Estimated by a model fitted to DFT

With surrogate r2SCAN+rVV10, we obtain for a film of CaAg(010) on NiAl(110) a work of separation of 1.89 J m-2. Calculations on Li(110) on Hf-terminated SrHfO3(101) with surrogate r2SCAN+rVV10 (remark: this method failed a lab check: a work of adhesion's change between two substrates) yield a work of separation of 1.28 J m-2. With surrogate r2SCAN+rVV10, we obtain for a film of Pt3Si(110) on NaBiO3(0001) (remark: this method failed a lab check: work of separation) a work of separation of 2 J m-2. Calculations on a film of ZrRh3(100) on AuBr(001) with surrogate r2SCAN+rVV10 (remark: this method failed a lab check: work of separation) yield a work of separation of 1.36 J m-2. With surrogate r2SCAN+rVV10, we obtain for a film of TiAl3(112) on SrTl(110) a work of separation of 1.65 J m-2. Calculations on a film of TaO2(110) on Ti3Al(10-10) with surrogate r2SCAN+rVV10 yield a work of separation of 3.59 J m-2. With surrogate r2SCAN+rVV10, we obtain for a film of W5Si3(101) on V3S(101) a work of separation of 4.35 J m-2. With surrogate r2SCAN+rVV10, we obtain for a film of Ag(110) on Ba2MgWO6(100) (remark: this method failed a lab check: work of separation) a work of separation of 0.99 J m-2. Calculations on I41md TaAs(001) on R-3c Al2O3(0001) with surrogate r2SCAN+rVV10 (remark: this method failed a lab check: work of separation) yield a work of separation of 1.52 J m-2. Calculations on a film of Hf2S(0001) on Au(111) with surrogate r2SCAN+rVV10 yield a work of separation of 3.93 J m-2. With surrogate r2SCAN+rVV10, we obtain for W(110) on polar orthorhombic hafnia-structured ZrO2(210) (remark: this method failed a lab check: a work of adhesion's change between two substrates) a work of separation of 1.81 J m-2. Calculations on a film of ScPd3(100) on KBrO3(11-20) with surrogate r2SCAN+rVV10 (remark: this method failed a lab check: work of separation) yield a work of separation of 3.89 J m-2. With surrogate r2SCAN+rVV10, we obtain for a film of YP(100) on Pr2O2Se(01-11) (remark: this method failed a lab check: work of separation) a work of separation of 1.14 J m-2. With surrogate r2SCAN+rVV10, we obtain for Au(001) on LaInO3(010) (remark: this method failed a lab check: a work of adhesion's change between two substrates) a work of separation of 1.64 J m-2. With surrogate r2SCAN+rVV10, we obtain for a film of ScRh3(110) on Ba3P2O8(0001) (remark: this method failed a lab check: work of separation) a work of separation of 0.78 J m-2. With surrogate r2SCAN+rVV10, we obtain for a film of RuSe2(100) on InGaP2(112) [zincblende (110)] a work of separation of 0.93 J m-2. With surrogate r2SCAN+rVV10, we obtain for a film of Al(100) on MoC(10-11) a work of separation of 3.45 J m-2. With surrogate r2SCAN+rVV10, we obtain for a film of Rh(111) on NiAs(10-10) a work of separation of 3.13 J m-2. With surrogate r2SCAN+rVV10, we obtain for a film of ZrN(100) on LaScO3(100) (remark: this method failed a lab check: work of separation) a work of separation of 1.78 J m-2. Calculations on a film of Ba3As2O8(0001) on Rb2Se(111) with surrogate r2SCAN+rVV10 yield a work of separation of 0.78 J m-2. With surrogate r2SCAN+rVV10, we obtain for I4/mcm CuAl2(110) on P63/mmc Hf(0001) a work of separation of 3.53 J m-2. With surrogate r2SCAN+rVV10, we obtain for a film of LaPd3(110) on RbSmS2(10-14) (remark: this method failed a lab check: work of separation) a work of separation of 1.46 J m-2. Calculations on Pd(111) on CaSnO3(001) with surrogate r2SCAN+rVV10 (remark: this method failed a lab check: a work of adhesion's change between two substrates) yield a work of separation of 1.56 J m-2. Calculations on a film of Ho(0001) on NbSb2(10-1) with surrogate r2SCAN+rVV10 yield a work of separation of 2.51 J m-2. Calculations on Sr(001) on ZrSiO4(100) with surrogate r2SCAN+rVV10 (remark: this method failed a lab check: a work of adhesion's change between two substrates) yield a work of separation of 1 J m-2. Calculations on a film of Co2AlSi2(01-11) on LiZnN(110) with surrogate r2SCAN+rVV10 (remark: this method failed a lab check: work of separation) yield a work of separation of 1.98 J m-2. With surrogate r2SCAN+rVV10, we obtain for a film of Na2S(111) on RbSmS2(0001) a work of separation of 0.44 J m-2. Calculations on RuAl(110) on YB6(111) with surrogate r2SCAN+rVV10 (remark: this method has passed no lab check, and failed one on pairs that react) yield a work of separation of 2.89 J m-2. Calculations on Fm-3m LaMg3(100) on P6/mmm YB2(11-20) with surrogate r2SCAN+rVV10 yield a work of separation of 2.21 J m-2. With surrogate r2SCAN+rVV10, we obtain for a film of HfW2(111) on Ti2GaN(0001) a work of separation of 6.15 J m-2. With surrogate r2SCAN+rVV10, we obtain for Fm-3m Au(111) on Cmcm LaRh(010) a work of separation of 2.26 J m-2. Calculations on a film of BiO2(100) on Ca2SiO4(010) with surrogate r2SCAN+rVV10 yield a work of separation of 1.47 J m-2.